# Values estimated by a neural network for real and hypothetical materials (not simulated directly)

InCrO4F (C2/m) by ML-r²SCAN => hole density of states mass 7 m_e
magnesium scandium hafnium oxide MgSc2HfO6 (R3) by ML-r²SCAN => hole density of states mass 11 m_e
copper palladium chloride Cu3PdCl8 (C2/m) by ML-r2SCAN+rVV10 => hole density of states mass 7 m_e
Li2MoOF5 (Cm) by ML-r2SCAN+U => hole density of states mass 19 m_e
Sr3Ba2Bi4 (P21/c) by ML-r2SCAN+rVV10 => hole density of states mass 1.6 m_e
Ca2P2N6 (Fddd) by ML-r²SCAN => hole density of states mass 2.5 m_e
Ca5Gd6V8Ir3O40 (P-1) by ML-r²SCAN => hole density of states mass 8 m_e
magnesium chromium nitride Mg3CrN4 (Pbca) by ML-r²SCAN => hole density of states mass 3.5 m_e
Fe2ZnB2O7 (Pba2) by ML-r²SCAN => hole density of states mass 8 m_e
LaCdAsSe (P3m1) by ML-r2SCAN+rVV10 => hole density of states mass 1.2 m_e
strontium lanthanum selenide SrLa2Se4 (Cmcm) by ML-r2SCAN+rVV10 => hole density of states mass 2.1 m_e
C6H16Cl2GeP2 (C2/c) by ML-r2SCAN+rVV10 => hole density of states mass 9 m_e
Fr2Rb2Li2PaTe5 (C2/m) by ML-r2SCAN+rVV10 => hole density of states mass 22 m_e
strontium beryllium tungsten nitride Sr3Be3W2N8 (P2_1/c) by ML-r2SCAN+rVV10 => hole density of states mass 4 m_e
CHCsS4O (P2_1/c) by ML-r2SCAN+rVV10 => hole density of states mass 8 m_e
C30H28P2O14Zn3 (P-1) by ML-r2SCAN+rVV10 => hole density of states mass 9 m_e
MgNiSi2O6 (C2/c) by ML-r2SCAN+U => hole density of states mass 9 m_e
Al2SeF4 (Fmmm) by ML-r²SCAN => hole density of states mass 2.9 m_e
RhOF (P4/nmm) by ML-r2SCAN+rVV10 => hole density of states mass 6 m_e
K2MgZnAs2 (P63/mmc) by ML-r²SCAN => hole density of states mass 2.0 m_e
CdTeSe2 (Pm) by ML-r2SCAN+rVV10 => hole density of states mass 0.9 m_e
C4H6N6Se3 (C2/c) by ML-r2SCAN+rVV10 => hole density of states mass 6 m_e
NaPuWO4(SeO4) (I-4) by ML-r²SCAN => hole density of states mass 17 m_e
BiAt (Cmcm) by ML-r2SCAN+rVV10 => hole density of states mass 0.8 m_e
Ba2HfOS3 (C2/m) by ML-r²SCAN => hole density of states mass 1.9 m_e
nickel tungsten oxide NiW2O7 (C2/c) by ML-r²SCAN => hole density of states mass 4 m_e
Rb2UPuO6 (Fm-3m) by ML-r²SCAN => hole density of states mass 6 m_e
francium platinum hydride Fr2PtH6 (Fm-3m) by ML-r²SCAN => hole density of states mass 18 m_e
C14H26PtN2O14S2 (Pc) by ML-r2SCAN+rVV10 => hole density of states mass 9 m_e
Tl8Sb5As3S16 (P1) by ML-r²SCAN => hole density of states mass 2.6 m_e
Ca6GaBSb2S6 (P6_3/mmc) by ML-r²SCAN => hole density of states mass 1.6 m_e
RbNaGa2Br8 (C2/m) by ML-r2SCAN+U+rVV10 => hole density of states mass 6 m_e